Estimated by a model fitted to DFT

[ML-r2SCAN+rVV10] Im-3m Mo(100) on I41/amd TbPO4(110) (remark: this method failed a lab check: work of separation): work of separation = 1.55 J/m²
[ML-r2SCAN+rVV10] orthorhombic Fe3Al2Si4(001)/orthorhombic CaBr2(100) (remark: this method failed a lab check: work of separation): work of separation = 0.54 J/m²
[ML-r2SCAN+rVV10] O-terminated PdCoO2(0001) (delafossite type) with a Ni(111) overlayer (remark: this method has passed no lab check, and failed one on pairs that react): work of separation = 3.68 J/m²
[ML-r2SCAN+rVV10] SrMoO3(110) (cubic perovskite type) with a Ba(110) overlayer (remark: this method has passed no lab check, and failed one on pairs that react): work of separation = 1.45 J/m²
[ML-r2SCAN+rVV10] cubic CuBr(110)/orthorhombic Au2O3(110): work of separation = 1.87 J/m²
[ML-r2SCAN+rVV10] Pnma GdScO3(100) on R-3m KErTe2(10-14): work of separation = 0.81 J/m²
[ML-r2SCAN+rVV10] P63/mcm Ti5Si3(10-10) on Pca21 ZrO2(110) (remark: this method failed a lab check: work of separation): work of separation = 3.07 J/m²
[ML-r2SCAN+rVV10] Fd-3m C(110) on Fm-3m LiCl(100): work of separation = 0.34 J/m²